ML estimates for materials that may not exist (not simulated directly).

When Tm2O2(GeN2) (P-3m1, trigonal) is calculated with ML-DFT-r2SCAN, the hydrostatic bulk modulus is 176 GPa.
When Y2Ir5AlB2 (P4/mbm, tetragonal) is calculated with ML-DFT-r2SCAN, the wavelength (dip in reflectance) is 505 nm.